Machine-learning estimates, not calculations

Compound; Space group; System; Functional; Result
polar orthorhombic HfO2; Pca21; Lu_Hf-Na_Hf pair; ML-predicted HSE06; pairing energy (isolated defects minus complex) for Fermi level at the host's own trapped hole's level 0.55 eV
alpha-quartz SiO2; -; F_O-Cr_i pair; surrogate HSE06; pairing energy (isolated defects minus complex) for (F_O–Cr_i)^{-} formed from F_O^{-} + Cr_i^{0} 0.97 eV